Surrogate-model predictions

formula	functional	remark	ideal work of separation [J/m²]
HgIn(01-12) (R-3m)/Mo<sub>2</sub>GaC(10-10) (P6<sub>3</sub>/mmc) stack	estimated r²SCAN+rVV10	-	1.51
YH<sub>2</sub>(111) (Fm-3m)/Pt<sub>2</sub>Te<sub>3</sub>(0001) (R-3m) stack	estimated r²SCAN+rVV10	-	0.94
CuAu(101)/MoN-terminated MoN(11−20) stack	estimated r²SCAN+rVV10	this method has passed no lab check, and failed one on pairs that react	2.8
Ca<sub>3</sub>WO<sub>6</sub>(010) (P2<sub>1</sub>/c)/NaCl(100) (Fm-3m) stack	estimated r²SCAN+rVV10	-	0.71